Crystal, Functional, Remark, Work of separation [J/m²]
cubic AlP(110)/rhombohedral RbDyO₂(0001) junction, ML-r2SCAN+rVV10, this method failed a lab check, 0.29
tetragonal LaOF(100)/spinel MgSc₂S₄(110) junction, ML-r2SCAN+rVV10, this method failed a lab check, 1.13
cubic antiperovskite K₃OI(100)/cubic Ba₂MgWO₆(111) junction, ML-r2SCAN+rVV10, this method failed a lab check, 1.75
cubic CrN(100)/InSe(0001) (P-6m2) junction, ML-r2SCAN+rVV10, this method failed a lab check, 0.50
Pnma Ca2SiO4(010) on R-3c Ba3W2O9(01-12), ML-r2SCAN+rVV10, this method failed a lab check, 1.08
"CaF2-type NiSi₂(110)/tetragonal NbAs(001) junction, lattice match 3", ML-r2SCAN+rVV10, this method failed a lab check, 3.85
"hexagonal Pr(0001)/rhombohedral HgIn(10-14) junction, lattice match 2", ML-r2SCAN+rVV10, this method failed a lab check, 2.12
cubic BeSe(110)/monoclinic SrGa₄O₇(100) junction, ML-r2SCAN+rVV10, this method failed a lab check, 1.42
"cubic YMg(100)/cubic Ge(110) junction, lattice match 2", ML-r2SCAN+rVV10, this method failed a lab check, 2.99
"tetragonal Nb₃Si₂(100)/zircon-type ZrSiO₄(110) junction, lattice match 2", ML-r2SCAN+rVV10, this method failed a lab check, 1.51
cubic MgS(100)/hexagonal K₃Sb(10-11) junction, ML-r2SCAN+rVV10, this method failed a lab check, 0.28
cubic MgAu(100)/cubic CdS(100) junction, ML-r2SCAN+rVV10, this method failed a lab check, 1.62
P63/mcm Y5Si3(0001) on F-43m InAs(100), ML-r2SCAN+rVV10, this method failed a lab check, 2.51
I4/mcm CsN3(110) on P-4m2 InGaSb2(100) [zincblende (110)], ML-r2SCAN+rVV10, this method failed a lab check, 0.17
"thortveitite-type In₂Si₂O₇(110)/half-Heusler YPtSb(100) junction, lattice match 2", ML-r2SCAN+rVV10, this method failed a lab check, 1.38
"cubic PrB₆(111)/rhombohedral ZnPtF₆(01-12) junction, lattice match 2", ML-r2SCAN+rVV10, this method failed a lab check, 1.61